Surrogate-model predictions

ML-estimated r2SCAN+rVV10 gives the cubic SrTl (100)/cubic Nb (110) interface an ideal work of separation (W_sep) of 2.32 J/m².
ML-estimated r2SCAN+rVV10 predicts that the cubic Cu3Au (111)/cubic ThTe (111) interface has an ideal work of separation (W_sep) of 2.59 J/m².
ML-estimated r2SCAN+rVV10 gives Im-3m V(100) on R-3m Sr2NI(0001) (remark: this method failed a lab check: work of separation) an ideal work of separation (W_sep) of 0.41 J/m².
ML-estimated r2SCAN+rVV10 gives the orthorhombic AuSn4 (010)/cubic BaZrO3 (100) interface (remark: this method failed a lab check: work of separation) an ideal work of separation (W_sep) of 0.63 J/m².